# Learned estimates of DFT results for known or invented materials (not simulated directly)

Calculations on Mo at the vanadium position (Mo<sub>V</sub>) in monoclinic K<sub>3</sub>VO<sub>3</sub>S in P2<sub>1</sub>/m, no. 11 with ML-DD-RSH-CAM (remark: further charges may be stable) yield an E(+/0) - E<sub>VBM</sub> of 3.89 eV.

With ML-r2SCAN with HSE06 band edges, we obtain for Mg on Sc's site in ScTaO4 in Pnc2 (remark: further charges may be stable) an E(+/0) - E<sub>VBM</sub> of 0.77 eV.

With ML-HSE, we obtain for Mn at the Zn position (Mn<sub>Zn</sub>) in hexagonal zinc monoselenide in P6<sub>3</sub>mc, no. 186 (remark: further charges may be stable) an E(+/0) - E<sub>VBM</sub> of 0.01 eV.

With ML-r2SCAN with HSE06 band edges, we obtain for a H interstitial (H<sub>i</sub>) in rhombohedral Li<sub>4</sub>Ta<sub>3</sub>NbO<sub>12</sub> (lithium tantalum niobium oxide) in R3, no. 146 (remark: further charges may be stable) an E(+/0) - E<sub>VBM</sub> of 4.36 eV.